Predictions of a model fitted to DFT for known or invented materials:

Task: estimate the ML-r2SCAN+rVV10 with HSE06 band edges result for the ZnTe(110) (F-43m)/CeO2(110) (Fm-3m) heterointerface.
Answer: valence band offset (ZnTe relative to CeO2) 2.51 eV

Q: What does ML-DFT-HSE06 give for sodium pyrosulfate (Na2S2O7) [C2/c]?
A: The formation energy is -1.69 eV atom⁻¹.

Task: estimate the ML-r2SCAN+rVV10 result for Co2B(101) (I4/mcm) on top of Cu3Au(100) (Pm-3m), coincidence cell 3 (remark: this method failed a lab check).
Answer: W_sep 3.79 J/m²

Task: estimate the ML-DFT-r2SCAN result for Ti10Hg2PbB16 [P3m1].
Answer: plasma frequency ω_p 3.01 eV

Q: What does ML-DFT-r2SCAN give for the (210) surface of HfNi [Pm-3m]?
A: The E_vac − E_F is 3.79 eV.

Task: estimate the ML-r2SCAN with HSE06 band edges result for a BaSi/β-Ga2O3(100) Schottky junction (remark: this method failed a lab check).
Answer: electron injection barrier -0.02 eV

Q: What does ML-DFT-HSE06 give for Ni on Cu's site in Cu2SiO3 [P1] (remark: further charges may be stable)?
A: The transition level ε(0/-) measured from the VBM is 2.10 eV.

Q: What does ML-r2SCAN+rVV10 give for Ag2ZnSiTe4 [I-42m]?
A: The bulk modulus K is 50.5 GPa.

Q: What does ML-r2SCAN+rVV10 with HSE06 band edges give for Fm-3m TiC(100) on P43212 Y2Ge2O7(101) (remark: this method failed a lab check)?
A: The electron injection barrier is 1.85 eV.

Task: estimate the ML-DFT-r2SCAN result for Nd5Ge3C [C2/m] (remark: 4f levels left out).
Answer: estimated energy band gap 0.00 eV

Task: estimate the ML-r2SCAN with HSE06's shift result for a-Ge40Sb22Se38 (at.%) (remark: a learned potential made the glass; this method failed a lab check).
Answer: estimated Tauc gap 0.53 eV

Task: estimate the ML-r2SCAN+U result for a neutral O vacancy in ScTaO4 [C2/m] (O-rich).
Answer: defect formation energy 6.41 eV

Q: What does ML-DFT-r2SCAN give for a largely disordered PtW/HfO2 stack, with 4.5 interfacial O atoms per nm² (remark: a learned potential made the glass)?
A: The ideal work of separation with unrelaxed surfaces is 3.00 J/m².

Task: estimate the ML model of a dielectric-dependent hybrid + spin-orbit coupling result for the PbHfO3/KTaO3 heterojunction (substrate: Ba0.5Pb0.5TiO3(001)) (remark: this method failed a lab check).
Answer: valence band offset (PbHfO3 relative to KTaO3) 0.96 eV

Task: estimate the ML-r2SCAN+rVV10 result for BaTe(100) (Fm-3m) on top of ThRh3(100) (Pm-3m) (remark: this method failed a lab check).
Answer: W_sep 1.99 J/m²

Q: What does ML-r2SCAN+rVV10 give for Ir(111) on a Ta2Si(101) substrate (remark: this method failed a lab check)?
A: The W_sep is 5.41 J/m².